Machine-learning estimates, not calculations

| Crystal | Method | Remark | Interfacial work of separation [J m-2] |
|---|---|---|---|
| tungsten(111) (Im3̄m) deposited on copper monotelluride (001) (Pmmn) | ML-predicted r2SCAN+rVV10 | - | 2.11 |
| iridium(110) (Fm3̄m) deposited on titanium(101̄1) (P6₃/mmc) | ML-predicted r2SCAN+rVV10 | - | 6.75 |
| LuIr₂(110) (Fd3̄m) deposited on tantalum carbide (100) (Fm3̄m) | ML-predicted r2SCAN+rVV10 | - | 3.34 |
| tantalum(V) nitride (001) (Cmcm) deposited on Sr₂PdO₃(001) (Immm) | ML-predicted r2SCAN+rVV10 | - | 1.67 |
| P-4m2 InGaAs2(100) [zincblende (110)] on I-42d CuGaSe2(101) | ML-predicted r2SCAN+rVV10 | - | 0.75 |
| Fddd TiSi2(001) on I4/mmm HfH2(112) | ML-predicted r2SCAN+rVV10 | - | 2.67 |
| Ti₃AlC(110) (Pm3̄m) deposited on niobium-germanium(110) (Pm3̄n) | ML-predicted r2SCAN+rVV10 | - | 5.29 |
| hafnium oxide (100) (P4₂/nmc) deposited on RbDyS₂(101̄4) (R3̄m) | ML-predicted r2SCAN+rVV10 | - | 1.01 |
| TiRe(111) (Pm3̄m) deposited on zinc(0001) (P6₃/mmc) | ML-predicted r2SCAN+rVV10 | - | 3.42 |
| P6/mmm HfB2(0001) on P6/mmm YCo5(0001) | ML-predicted r2SCAN+rVV10 | - | 4.79 |
| scandium monogermanide (010) (Cmcm) deposited on silica(100) (P4₁2₁2) | ML-predicted r2SCAN+rVV10 | this method failed a lab check: work of separation | 2.36 |
| CaPtO₃(010) (Cmcm) deposited on Ba₃P₄(010) (Fdd2) | ML-predicted r2SCAN+rVV10 | - | 2.74 |
| monazite-structured lanthanum phosphate (010) covered by CuZn(110) | ML-predicted r2SCAN+rVV10 | this method failed a lab check: a work of adhesion's change between two substrates | 0.51 |
| P4/nmm LaCuOS(102) on P4/nmm AgLaOS(102) | ML-predicted r2SCAN+rVV10 | - | 1.68 |
| silica(101̄0) (P3₂21) deposited on argon(110) (Fm3̄m) | ML-predicted r2SCAN+rVV10 | - | 0.15 |
| rutile-structured tin dioxide (110) covered by aluminum(001) | ML-predicted r2SCAN+rVV10 | this method failed a lab check: a work of adhesion's change between two substrates | 2.02 |
| osmium(101̄1) (P6₃/mmc) deposited on bismuth oxybromide (001) (P4/nmm) | ML-predicted r2SCAN+rVV10 | this method failed a lab check: work of separation | 0.57 |
| Cs₂Se₃(010) (Cmc2₁) deposited on neodymium oxybromide (001) (P4/nmm) | ML-predicted r2SCAN+rVV10 | - | 0.21 |
| sodium(110) (Im3̄m) deposited on platinum digermanide (101) (Pnnm) | ML-predicted r2SCAN+rVV10 | - | 1.42 |
| molybdenum dioxide (100) (P4₂/mnm) deposited on nickel carbide (112̄3) (R3̄c) | ML-predicted r2SCAN+rVV10 | - | 1.86 |
| C40-structured niobium disilicide (0001) covered by gallium(010) | ML-predicted r2SCAN+rVV10 | this method has passed no lab check, and failed one on pairs that react | 2.4 |
| La(111) on HfO2(110) (polar orthorhombic hafnia structure) | ML-predicted r2SCAN+rVV10 | this method failed a lab check: a work of adhesion's change between two substrates | 1.83 |
| P63mc MoN(10-10) on C2/m BiSe2(100) | ML-predicted r2SCAN+rVV10 | this method failed a lab check: work of separation | 1.73 |
| lanthanum tristannide (110) (Pm3̄m) deposited on neodymium oxysulfide (0001) (P3̄m1) | ML-predicted r2SCAN+rVV10 | this method failed a lab check: work of separation | 0.78 |
| PZT 50/50 (100) (I4mm) [perovskite (110)] deposited on xenon tetrafluoride (102̄) (P2₁/c) | ML-predicted r2SCAN+rVV10 | - | 2.18 |
| tin telluride (100) (Fm3̄m) deposited on thorium diselenide (001) (Pnma) | ML-predicted r2SCAN+rVV10 | - | 0.65 |
| beryllium selenide (100) (F4̄3m) deposited on cesium hexachloroplatinate (100) (Fm3̄m) | ML-predicted r2SCAN+rVV10 | - | 0.44 |
| Cmcm TaB(111) on Fm-3m Co(111) | ML-predicted r2SCAN+rVV10 | - | 4.65 |
| ScAlN₂(010) (Pmc2₁) [wurtzite (10-10)] deposited on tantalum(V) nitride (001) (Cmcm) | ML-predicted r2SCAN+rVV10 | - | 3.06 |
| LaPt₂(110) (Fd3̄m) deposited on niobium-tin(110) (Pm3̄n) | ML-predicted r2SCAN+rVV10 | - | 3.67 |
| calcium iodide (0001) (P3̄m1) deposited on K₃OI(100) (Pm3̄m) | ML-predicted r2SCAN+rVV10 | - | 0.26 |
| wurtzite-structured zinc oxide (101̄0) covered by barium(110) | ML-predicted r2SCAN+rVV10 | this method failed a lab check: a work of adhesion's change between two substrates | 1.54 |